Interstitial O in SO3 (P-1) was studied in ML-r2SCAN with HSE06 band edges (remark: further charges may be stable), where its donor level (+1/0) above Ev equals 1.65 eV.

Within ML-DFT-HSE06, a Tb-on-Zn antisite defect in KTbZnSe3 (potassium terbium zinc selenide) (Cmcm) (remark: further charges may be stable; 4f levels left out) is found to have a donor level (+1/0) above Ev of 2.55 eV.

Within ML-DFT-HSE06, Ni replacing Mg in Mg2BrCl3 (R-3m) (remark: further charges may be stable) is found to have a donor level (+1/0) above Ev of 0.37 eV.

Cr replacing Zn in MgZn2S3 (magnesium zinc sulfide) (Imm2) was studied in ML-r2SCAN with HSE06 band edges (remark: further charges may be stable), where its donor level (+1/0) above Ev equals 1.23 eV.

Within ML-DFT-HSE06, an O vacancy in AlKSiO4 (Pna21) (remark: further charges may be stable) is found to have a donor level (+1/0) above Ev of 2.56 eV.

Within ML-r2SCAN+rVV10 with HSE06 band edges, a Bi vacancy in YBiO3 (yttrium bismuth oxide) (Cc) (remark: further charges may be stable) is found to have a donor level (+1/0) above Ev of 0.97 eV.

Within ML-DD-RSH-CAM, S on N's site in Mg3N2 (Ia-3) (remark: further charges may be stable) is found to have a donor level (+1/0) above Ev of 3.27 eV.

A native Ba interstitial in BaCa2O3 (barium calcium oxide) (P-3m1) was studied in ML-r2SCAN with HSE06 band edges (remark: further charges may be stable), where its donor level (+1/0) above Ev equals 4.04 eV.

Within ML-DFT-HSE06, La on H's site in C8H6Mn2O6S3 (P21/m) (remark: further charges may be stable) is found to have a donor level (+1/0) above Ev of 1.82 eV.

B replacing Se in RuPSe (P21/c) was studied in ML-r2SCAN with HSE06 band edges (remark: further charges may be stable), where its donor level (+1/0) above Ev equals 0.22 eV.

Within ML-DD-RSH-CAM, a Se vacancy in Mg5Se4O (Immm) (remark: further charges may be stable) is found to have a donor level (+1/0) above Ev of 2.62 eV.

Within ML-r2SCAN with HSE06 band edges, interstitial F in SrTiF6 (Cmme) (remark: further charges may be stable) is found to have a donor level (+1/0) above Ev of 1.42 eV.

Rh replacing Nd in KNdC2O6 (Pc) was studied in ML-DFT-HSE06 (remark: further charges may be stable; 4f levels left out), where its donor level (+1/0) above Ev equals 0.69 eV.

A native Cd interstitial in Cd3HfO5 (cadmium hafnium oxide) (P4/nmm) was studied in ML-DFT-HSE06 (remark: further charges may be stable), where its donor level (+1/0) above Ev equals 2.23 eV.

A Sb-on-Al antisite defect in Sr3AlSb3 (strontium aluminum antimonide) (Cmce) was studied in ML-DD-RSH-CAM (remark: further charges may be stable), where its donor level (+1/0) above Ev equals 0.51 eV.

P replacing C in CSi (F-43m) was studied in ML-DFT-HSE06 (remark: further charges may be stable), where its donor level (+1/0) above Ev equals 2.16 eV.